Machine-learning estimates, not calculations

{"formula": "Fm-3m Pt(100) on R-3m LiRhO2(10-14)", "xc": "estimated r2SCAN+rVV10", "remark": "this method failed a lab check: work of separation", "interfacial work of separation [J m⁻²]": 2.1}
{"formula": "hexagonal NbN(10-12)/Ti₂C(100) interface", "xc": "estimated r2SCAN+rVV10", "interfacial work of separation [J m⁻²]": 4.19}
{"formula": "Imma BaAg2(121) on P6/mmm TiB2(10-11)", "xc": "estimated r2SCAN+rVV10", "interfacial work of separation [J m⁻²]": 1.76}
{"formula": "FePd(001)/GaAs(111)B interface", "xc": "estimated r2SCAN+rVV10", "remark": "this method failed a lab check: work of separation", "interfacial work of separation [J m⁻²]": 2.61}
{"formula": "ErSb(100)/YGa₂(0001) interface", "xc": "estimated r2SCAN+rVV10", "interfacial work of separation [J m⁻²]": 1.83}
{"formula": "SrPd₂(100)/TiW(111) [bcc (111)] interface", "xc": "estimated r2SCAN+rVV10", "interfacial work of separation [J m⁻²]": 3.5}
{"formula": "ThNi₂(10-10)/Nb₃Se₄(10-10) interface", "xc": "estimated r2SCAN+rVV10", "interfacial work of separation [J m⁻²]": 2.04}
{"formula": "SrGa₄(101)/SrNbO₃(010) interface", "xc": "estimated r2SCAN+rVV10", "interfacial work of separation [J m⁻²]": 1.41}
{"formula": "Immm V3B4(001) on I4/mcm Co2B(101)", "xc": "estimated r2SCAN+rVV10", "interfacial work of separation [J m⁻²]": 4.82}
{"formula": "P63/mcm Ti5Si3(10-10) on R-3m KNdS2(10-14)", "xc": "estimated r2SCAN+rVV10", "remark": "this method failed a lab check: work of separation", "interfacial work of separation [J m⁻²]": 1.61}
{"formula": "Li₂O(111)/SrZnO₂(001) interface", "xc": "estimated r2SCAN+rVV10", "interfacial work of separation [J m⁻²]": 0.98}
{"formula": "LaTe(100)/Cu₂GeTe₃(010) interface", "xc": "estimated r2SCAN+rVV10", "interfacial work of separation [J m⁻²]": 1.02}